Machine-learning estimates, not calculations

Crystal & Functional & Remark & Work of separation per unit area [J/m2] \\
\hline
NiB(010) on a CaCN$_{2}$(01$\bar{1}$2) substrate & ML-r²SCAN+rVV10 & this method failed a lab check: work of separation & 0.76 \\
Pt(100) on a Rb$_{2}$O(111) substrate & ML-r²SCAN+rVV10 & this method failed a lab check: work of separation & 0.91 \\
AuSn(0001) on a Th(111) substrate & ML-r²SCAN+rVV10 & - & 2.94 \\
AgBr(100) on a LiH(100) substrate & ML-r²SCAN+rVV10 & - & 0.4 \\